Rough figures, taken from calculations and perturbed at random

A Mg atom occupying a Ti site paired with Na replacing a Sr atom in tetragonal SrTiO3 was studied in approximate HSE06 (remark: sensitive to the host's soft mode; the perfect host can distort, which the reference lacks; the host may rearrange around Mg_Ti–Na_Sr(0); the host may rearrange around Mg_Ti(0)), where its binding energy, neutral complex from neutral partners equals 0.34 eV.

Ga on Al's site next to Hf on Al's site in θ-Al2O3 was studied in approximate HSE06, where its defect-pair binding energy for Ga_Al(0) + Hf_Al(+1) → Ga_Al–Hf_Al(+1) equals 0.31 eV.

Within approximate HSE06, Ge substituting for Ga in the first coordination shell of the Mg-on-Ga substitution in β-Ga2O3 is found to have a charge-conserving binding energy for Ge_Ga(+1) + Mg_Ga(0) → Ge_Ga–Mg_Ga(+1) of -0.17 eV.

Within approximate HSE06, H at an interstitial site paired with a single N atom replacing O at nearest-neighbour distance in monoclinic ZrO2 [P21/c] is found to have a binding energy for all-neutral constituents of 4.45 eV.

A single Al atom replacing Si with one Au atom in place of a host Si atom as its nearest neighbour in diamond cubic Si [Fd-3m] was studied in approximate HSE06, where its binding energy (positive if they attract) (Al_Si(-1) + Au_Si(+1) + h⁺ → Al_Si–Au_Si(+1)) equals 1.05 eV.

One N atom in place of a host O atom immediately neighbouring In at a site normally held by Sn in alpha-SnO [P4/nmm] was studied in approximate HSE06, where its binding energy (positive if they attract) (Fermi level at mid-gap) equals -0.42 eV.

Within approximate HSE06, the 1NN complex of As at a site normally held by Si with H at an interstitial site in zinc-blende SiGe (an ordered alloy) (remark: As_Si–H_i(0) can rearrange into a lower defect; As_Si–H_i can rearrange into a lower defect) is found to have a defect-pair binding energy for As_Si(+1) + H_i(-1) → As_Si–H_i(0) of 0.62 eV.

Within approximate HSE06, the Sc_Hf-Sn_Hf complex in monoclinic HfO2 [P21/c] is found to have a binding energy associated with Sc_Hf(0) + Sn_Hf(0) → Sc_Hf–Sn_Hf(0) of 0.11 eV.

S on the N site beside a Li atom occupying a Ga site in wurtzite GaN was studied in approximate HSE06, where its binding energy (positive if they attract) (Fermi level at mid-gap) equals 1.97 eV.

Within approximate HSE06, the nearest-neighbour pair of the Be_Si substitutional defect and Ti on the Si sublattice in 4H-SiC [P63mc] is found to have a charge-conserving binding energy for Be_Si(-2) + Ti_Si(0) → Be_Si–Ti_Si(-2) of 0.48 eV.

Zn on Cu's site next to a vacancy of Cu in cuprite Cu2O was studied in approximate HSE06 (remark: the host may rearrange around v_Cu(0)), where its binding energy for all-neutral constituents equals 2.32 eV.

Within approximate HSE06, Cl substituting for Te paired with a vacant Zn site at nearest-neighbour distance in zinc-blende ZnTe is found to have a charge-conserving binding energy for Cl_Te(+1) + v_Zn(-2) → Cl_Te–v_Zn(-1) of 1.02 eV.

Within approximate HSE06, O on N's site next to Sc on Al's site in w-AlN is found to have a binding energy of the pair in charge state 0 of 0.56 eV.

A single Al atom replacing C as a nearest neighbour of substitutional O on the C site in diamond (C) was studied in approximate HSE06, where its binding energy of the -2 complex equals 3.04 eV.

Substitutional Y on the Zr site adjacent to substitutional Y on the Hf site in Hf0.5Zr0.5O2 in hafnia's polar orthorhombic form, with Hf and Zr in alternate (001) planes was studied in approximate HSE06, where its complex binding energy, Y_Hf(0) + Y_Zr(0) → Y_Hf–Y_Zr(0) equals 0.29 eV.

Re on Mo's site next to interstitial H in 2H-MoS2 [P63/mmc] was studied in approximate HSE06 (remark: the donor level of Re_Mo is probably too deep), where its binding energy for E_F pinned at the conduction band's bottom equals 0.44 eV.

F on O's site next to a vacancy of Ge in rutile GeO2 [P42/mnm] was studied in approximate HSE06 (remark: F_O–v_Ge(+2) can rearrange into a lower defect; the host may rearrange around F_O–v_Ge(+2); a lower state of F_O–v_Ge(+2) may be missing; F_O–v_Ge can rearrange into a lower defect; v_Ge(0) can rearrange into a lower defect; the host may rearrange around v_Ge(0); v_Ge can rearrange into a lower defect), where its energy released by the reaction F_O(+1) + v_Ge(0) + h⁺ → F_O–v_Ge(+2) equals 2.08 eV.

Within approximate HSE06, substitutional Ga on the As site next to a single N atom replacing As in zinc-blende GaAs is found to have a binding energy (positive if they attract) (Ga_As(0) + N_As(0) → Ga_As–N_As(0)) of -0.01 eV.

Within approximate HSE06, an extra, interstitial H atom paired with a H atom at an interstitial site in zinc-blende GaSb is found to have an equilibrium binding energy at the valence band's top of 0.76 eV.

Within approximate HSE06, a single Y atom replacing Ca paired with the Y_Ca substitutional defect at nearest-neighbour distance in cubic CaF2 (remark: the host may rearrange around Y_Ca–Y_Ca(-2); the host may rearrange around Y_Ca(-1)) is found to have an energy lowering upon pairing, Y_Ca(-1) + Y_Ca(-1) → Y_Ca–Y_Ca(-2) of 0.65 eV.

Within approximate HSE06, substitutional C on the Ge site adjacent to substitutional S on the Ge site in germanium is found to have a binding energy, neutral complex from neutral partners of 1.15 eV.

Within approximate HSE06, Hf substituting for La next to substitutional Sr on the La sublattice in hexagonal La2O3 is found to have a pair binding energy for a Fermi level at mid-gap of -0.09 eV.

Zr at a site normally held by Y paired with the V_O defect at nearest-neighbour distance in bixbyite Y2O3 was studied in approximate HSE06, where its binding energy of the 0 complex equals 0.39 eV.

Li on Zn's site next to Zn on Ga's site in crystalline InGaZnO4, with Ga and Zn ordered in rows was studied in approximate HSE06, where its complex binding energy, Li_Zn(-1) + Zn_Ga(0) → Li_Zn–Zn_Ga(-1) equals 0.32 eV.